Machine-learning estimates, not calculations

rhombohedral gallium oxide (10-11)/tellurium dioxide (100) junction | surrogate r2SCAN+rVV10 | work of separation: 0.74 J/m²